amorphous Ge43Mo32Zn25 oxide / ML-r2SCAN+rVV10 (remark: a learned potential made the glass) / volumetric mass density: 4.65 g/cm^3
amorphous In51Bi49 oxide / ML-r2SCAN+rVV10 (remark: a learned potential made the glass) / volumetric mass density: 7.67 g/cm^3
amorphous Ge23As3Te55Se19 / ML-r2SCAN+rVV10 (remark: a learned potential made the glass) / volumetric mass density: 5.11 g/cm^3
amorphous barium lanthanum silicon boron oxide (La/(Ba+La+Si+B) = 0.26, Si/(Ba+La+Si+B) = 0.24, B/(Ba+La+Si+B) = 0.16) / ML-r2SCAN+rVV10 (remark: a learned potential made the glass) / volumetric mass density: 4.80 g/cm^3
amorphous tungsten aluminum oxide (Al/(W+Al) = 0.39) / ML-r2SCAN+rVV10 (remark: a learned potential made the glass) / volumetric mass density: 4.87 g/cm^3
amorphous Si55Zr38Ga7 oxide / ML-r2SCAN+rVV10 (remark: a learned potential made the glass) / volumetric mass density: 3.50 g/cm^3
amorphous zinc tungsten magnesium oxide (W/(Zn+W+Mg) = 0.38, Mg/(Zn+W+Mg) = 0.07) / ML-r2SCAN+rVV10 (remark: a learned potential made the glass) / volumetric mass density: 5.90 g/cm^3
amorphous zinc tin silicon oxide (Sn/(Zn+Sn+Si) = 0.23, Si/(Zn+Sn+Si) = 0.11) / ML-r2SCAN+rVV10 (remark: a learned potential made the glass) / volumetric mass density: 5.53 g/cm^3
amorphous W-Ir-Au (35 at.% Ir and 3 at.% Au, balance W) / ML-DFT (r2SCAN) (remark: a learned potential made the glass) / volumetric mass density: 16.65 g/cm^3
amorphous Se39Zn33Sn21Hf7 oxide / ML-r2SCAN+rVV10 (remark: a learned potential made the glass) / volumetric mass density: 5.49 g/cm^3
amorphous Fe-Co-P-Al (33 at.% Co, 20 at.% P and 10 at.% Al, balance Fe) / ML-DFT (r2SCAN) (remark: a learned potential made the glass) / volumetric mass density: 7.01 g/cm^3
amorphous Te51Ta49 oxide / ML-r2SCAN+rVV10 (remark: a learned potential made the glass) / volumetric mass density: 6.48 g/cm^3